| Formula | Functional | Remark | Valence band offset of the first layer with respect to the second layer [eV] |
|---|---|---|---|
| junction between In0.5Ga0.5As0.9375P0.0625 and In0.625Al0.375As0.4375P0.5625, (110) orientation, at the in-plane lattice constant of Ge | ML-HSE06 + spin-orbit coupling | this method failed a lab check | 0.46 |
| junction between In0.5625Ga0.4375As and cadmium sulfide, (110) orientation, at the in-plane lattice constant of GaSb | ML-HSE06 + spin-orbit coupling | this method failed a lab check | 1.31 |
| junction between Zn0.5Cd0.5S0.8125Te0.1875 and germanium, (001) orientation, at the in-plane lattice constant of Si0.625Ge0.375 | ML-HSE06 + spin-orbit coupling | this method failed a lab check | -1.36 |
| junction between gallium arsenide and GaAs0.75P0.125Sb0.125, (001) orientation, at the in-plane lattice constant of GaAs | ML-HSE06 + spin-orbit coupling | this method failed a lab check | -0.16 |